Rough figures, taken from calculations and perturbed at random

With approximate DFT-r2SCAN, we obtain for migration of the He interstitial in ordered zincblende In0.5Ga0.5As (q = 0) a 2D migration barrier in the (0 0 1) plane of 0.3 eV. With approximate DFT-r2SCAN, we obtain for migration of the H interstitial in bixbyite yttrium(III) oxide (q = +1) a migration barrier for 3D percolation of 0.94 eV.